Estimated by a model fitted to DFT

{"formula": "3C-carborundum", "sg": "F-43m", "case": "migration of the O_{Si}–Vac_{Si} pair, neutral charge state", "xc": "surrogate DFT-HSE06", "migration barrier [eV]": 7.06}
{"formula": "tetragonal zirconium(IV) oxide", "sg": "P42/nmc", "case": "Ga diffusing interstitially, 3+ charge state", "xc": "ML-predicted DFT-r2SCAN", "migration barrier [eV]": 2.04}
{"formula": "diamond-cubic elemental silicon", "sg": "Fd-3m", "case": "Sc diffusing interstitially, neutral charge state", "xc": "ML-DFT-r2SCAN", "migration barrier [eV]": 1.96}
{"formula": "zinc-blende ZnS", "sg": "F-43m", "case": "Ta diffusing interstitially, neutral charge state", "xc": "ML-predicted DFT-r2SCAN", "migration barrier [eV]": 1.17}
{"formula": "zircon-type hafnium(IV) silicate", "sg": "I41/amd", "case": "Mn diffusing interstitially, 2+ charge state", "xc": "ML-predicted DFT-r2SCAN", "migration barrier [eV]": 0.33}
{"formula": "bixbyite diindium trioxide", "sg": "Ia-3", "case": "migration of the C_{O}–Vac_{O} pair, neutral charge state", "xc": "ML-estimated DFT-HSE06", "migration barrier [eV]": 2.15}
{"formula": "zinc-blende boron nitride", "sg": "F-43m", "case": "Ca diffusing interstitially, 2+ charge state", "xc": "estimated DFT-HSE06", "migration barrier [eV]": 2.05}
{"formula": "wurtzite aluminium nitride", "sg": "P63mc", "case": "Ta diffusing interstitially, 1+ charge state", "xc": "ML-estimated DFT-HSE06", "migration barrier [eV]": 1.79}